Properties predicted by machine learning for known or invented materials

Within ML-r2SCAN, Li4CuF7 (P1) is found to have a bulk modulus K of 50.2 GPa.

Within ML-r2SCAN, NNi$_{4}$P$_{3}$Y$_{8}$ (F$\bar{4}$3m, #216) is found to have an E$_{form}$ of -1.05 eV atom⁻¹.

Within ML-r²SCAN+rVV10, non-crystalline Si$_{0.74}$Zr$_{0.26}$O$_{1.45}$N$_{0.36}$ (remark: a learned potential made the glass) is found to have a formation energy E$_{f}$ of -2.68 eV atom⁻¹.

DyNiSb(100) grown on zinc tin arsenide (100), fit 2 was studied in ML-r²SCAN+rVV10 (remark: this method failed a lab check), where its ideal work of separation (W$_{sep}$) equals 1.73 J/m2.

Pm-3m CoAl(110) on I41/amd YPO4(110) was studied in ML-r²SCAN+rVV10 (remark: this method failed a lab check), where its ideal work of separation (W$_{sep}$) equals 0.82 J/m2.

Within ML-r²SCAN+rVV10 with HSE06 band edges, Pd$_{7}$Se$_{4}$(010) deposited on AgCu$_{2}$PS$_{4}$(110) (remark: this method failed a lab check) is found to have an n-SBH of 1.60 eV.

Within ML-HSE06 with spin–orbit coupling, InP$_{1-x}$Sb$_{x}$ (x = 0.375)/indium arsenide, (001) orientation, at the in-plane lattice constant of AlAs$_{0.1875}$Sb$_{0.8125}$ (remark: this method failed a lab check) is found to have an E$_{c}$(second layer) - E$_{c}$(first layer) of -0.43 eV.

Within ML-r²SCAN+rVV10, In in dilute solid solution in Bi (C2/m, #12) is found to have a heat of solution ΔH$_{sol}$ from the pure element of 0.19 eV.

CaH$_{12}$Mn$_{6}$O$_{12}$Zn (Pm, #6) was studied in ML-r²SCAN+rVV10, where its electron effective mass equals 0.50 mₑ.

Within ML-DD-RSH-CAM, N on Re's site in Cs2ReN3 (Cc) (remark: further charges may be stable) is found to have a (1+/0) defect level above the top of the valence band of 1.86 eV.

Within ML-r²SCANh, Ba$_{3}$O$_{9}$Os$_{2}$Sr (P$\bar{3}$m1, #164) is found to have a static dielectric constant of 22.5.

Sc12TiC2Se10S (P321) was studied in ML-r2SCAN, where its bulk modulus K equals 92 GPa.

GeHg$_{2}$O$_{4}$(101) (I$\bar{4}$2d, #122) was studied in ML-PBEsol, where its surface formation energy equals 0.53 J/m2.

La$_{9}$O$_{24}$Rh$_{2}$Sc$_{3}$(001) (Amm2, #38) (from the bulk band edges) was studied in ML-HSE06, where its ionization potential equals 6.05 eV.

zirconium tritelluride (001) deposited on tin dioxide (100) was studied in ML-r²SCAN+rVV10 with HSE06 band edges (remark: this method failed a lab check), where its n-SBH equals -0.23 eV.

Within ML-r2SCAN, the palladium hydride/AlGaN$_{2}$(10$\bar{1}$0) contact is found to have an interfacial energy of 0.97 J/m2.

Within ML-r2SCAN, SiO$_{2}$/HfO$_{2}$ (amorphous, oxide dipole layer with Po/Sr = 75/25) (remark: a learned potential made the glass; this method failed a lab check; the HfO2 is largely crystalline) is found to have a V$_{th}$ shift of -0.943 V.

Within ML-r²SCAN with hybrid band edges, Nb$_{0.8}$Hf$_{0.2}$O$_{2.4}$ in contact with 1L-WSe$_{2}$ (remark: a learned potential made the glass; this method failed a lab check) is found to have an E$_{c}$(insulator) - E$_{c}$(semiconductor) of -0.29 eV.

Within ML-r2SCAN, the (010) surface of MgZnSnSiN4 (Pc) is found to have an ionization potential of 4.97 eV.

P in dilute solid solution in In (I4/mmm, #139) was studied in ML-r2SCAN, where its heat of solution ΔH$_{sol}$ from the pure element equals 0.86 eV.

CTi$_{2}$(10$\bar{1}$3) (P6$_{3}$/mmc, #194) was studied in ML-r2SCAN, where its surface formation energy equals 2.32 J/m2.

CdSe/InAs0.5625Sb0.4375 on GaSb(001) was studied in ML-HSE06 with spin–orbit coupling (remark: this method failed a lab check), where its E$_{v}$(first layer) - E$_{v}$(second layer) equals -1.25 eV.

Within ML-HSEsol, Li$_{4}$S$_{4}$Sn (Aea2, #41) is found to have an estimated energy gap of 3.61 eV.

S on P's site in PON (I212121) was studied in an ML model of the study of a defect (r²SCAN, against HSE06's band edges, with one trapped carrier's self-interaction removed) (remark: further charges may be stable), where its mid-gap defect formation energy in the most favourable chemical-potential limit equals 4.59 eV.

Within ML-r2SCAN, Rh2P on Si(001), with segregated Hf is found to have an interfacial energy of 0.08 J/m2.

Within ML-RPBE, Al$_{36}$CoIn$_{12}$W$_{3}$(0001) (R3m, #160) is found to have a DFT-RPBE adsorption energy E$_{ads}$ of N of -0.52 eV.

Ca3PdAg2 (Cmmm) was studied in ML-r2SCAN, where its shear modulus of elasticity equals 19.0 GPa.

Within ML-r2SCAN, the (011) surface of Ca3Pd4In4 (Immm) is found to have a surface formation energy of 0.88 J/m2.

The (100) surface of Mg2Sn2Te3WO17 (P2) (from the bulk band edges) was studied in ML-r2SCAN, where its ionization potential equals 7.12 eV.

non-crystalline Al$_{2}$O$_{3}$–HfO$_{2}$–Nb$_{2}$O$_{5}$ (69.8 mol% Al$_{2}$O$_{3}$, 27.6 mol% HfO$_{2}$, 2.6 mol% Nb$_{2}$O$_{5}$) was studied in ML-r²SCAN+rVV10 (remark: a learned potential made the glass), where its formation energy E$_{f}$ equals -3.31 eV atom⁻¹.

amorphous H55Si24N21 at 2.353 g/cm³ was studied in ML-r2SCAN (remark: a learned potential made the glass), where its static k value equals 6.88.

1L-MoTe$_{2}$ contacted by nickel(111) was studied in ML-r²SCAN+rVV10 with HSE06 band edges (remark: this method failed a lab check), where its n-SBH equals 0.71 eV.